Si0.9375Ge0.0625/Si0.4375Ge0.5Sn0.0625 on Si0.75Ge0.25(001); ML-HSE06 + SOC (remark: this method failed a lab check); valence band step from Si$_{0.4375}$Ge$_{0.5}$Sn$_{0.0625}$ to Si$_{0.9375}$Ge$_{0.0625}$ -0.59 eV
Ge3N4 (Fd-3m), Au on N's site; ML-HSE06 (remark: further charges may be stable); ε(+/0) − E$_{v}$ 1.93 eV